Y3Ga2Sc3 [Cmcm] was studied in ML-r2SCAN, where its formation energy equals -0.39 eV atom⁻¹. Within ML-r2SCAN, Rb2Y2MgH10(1-22) surface [P-1] is found to have a valence band maximum below the vacuum level of 4.83 eV. Within ML-r2SCAN, amorphous 69.8HfO2-26MgO-4.2La2O3 (mol%) (remark: a learned potential made the glass) is found to have a dielectric constant κ (static) of 18.3. Within ML-r2SCAN+rVV10, YOF [Ima2] is found to have a bulk modulus B_0 of 140 GPa.